Values estimated by a neural network for materials that may not exist (not calculations)

Compound & Space group & System & Theory & Remark & Result \\
\hline
GaAs/In$_{0.375}$Al$_{0.375}$Ga$_{0.25}$P heterojunction (substrate: In$_{0.5}$Al$_{0.5}$As$_{0.375}$P$_{0.625}$(001)) & - & - & ML-HSE06 + spin-orbit coupling & this method failed a lab check & electron barrier from the first layer into the second 0.25 eV \\
MgMoO$_{4}$ & C2/m, #12 & Y-for-Mg substitution & ML-r2SCAN with HSE06 band edges & further charges may be stable & transition level above valence band (+1/0) 3.90 eV \\
Sn (100)–Y$_{2}$Si$_{2}$O$_{7}$ (111) interface & - & - & ML-r2SCAN+rVV10 with HSE06 band edges & - & electron barrier 2.57 eV \\
In0.5625Ga0.4375As/InP on ZnTe(001) & - & - & ML-HSE06 + spin-orbit coupling & this method failed a lab check & hole barrier from the first layer into the second 0.39 eV \\
Pt2PdAl & I4/mmm & (112) surface & ML-RPBE & - & adsorption energy of S by RPBE -1.09 eV \\
Ba3Ti3Al2O12 & P21/m & (10-1) surface & ML-DFT (r2SCAN) & - & ionization energy 5.37 eV \\
crystalline Ta$_{3}$YN$_{4}$ on a-ZrO$_{2}$, with 7 O/nm² at the interface & - & - & ML-DFT (r2SCAN) & a learned potential made the glass; this method failed a lab check & effective work function 4.16 eV \\
amorphous Fe69Co18Zr13 & - & - & ML-DFT (r2SCAN) & a learned potential made the glass; the modulus is about 15% above a fully relaxed glass's & Young's modulus 135 GPa \\
SiSbAs & Pbam, #55 & Sb_Si + Si_Sb antisite pair, charge: 0 & ML-DFT (r2SCAN) & - & energy to exchange two nearby atoms 1.30 eV \\
Ni (111)–RhSi (001) interface & - & - & ML-r2SCAN+rVV10 & this method failed a lab check & work of separation 3.77 J/m² \\
In$_{0.25}$Ga$_{0.75}$As$_{0.1875}$Sb$_{0.8125}$/Zn$_{0.5625}$Cd$_{0.3125}$Mg$_{0.125}$S$_{0.3125}$Se$_{0.6875}$ heterojunction (substrate: InP(001)) & - & - & ML-HSE06 + spin-orbit coupling & this method failed a lab check & hole barrier from the first layer into the second 1.82 eV \\
H impurity in Ag at T = 450 K & - & - & ML-DFT (r2SCAN) & - & free energy of segregation to grain boundaries -0.01 eV \\
RbErS$_{2}$ (0001)/BAsO$_{4}$ (100) interface & - & - & ML-r2SCAN+rVV10 & this method failed a lab check & work of separation 0.38 J/m² \\
SnGeO$_{4}$ & Cmmm, #65 & Br-for-O substitution & ML-r2SCAN with HSE06 band edges & further charges may be stable & transition level above valence band (+1/0) 2.93 eV \\
Y$_{6}$Se$_{2}$Te$_{3}$ & C2/m, #12 & - & ML-r2SCAN+rVV10 & - & predicted band gap 0.00 eV \\
amorphous Ge54As11Te27Se8 & - & - & ML-r2SCAN+rVV10 & a learned potential made the glass & density 5.29 g/cm³ \\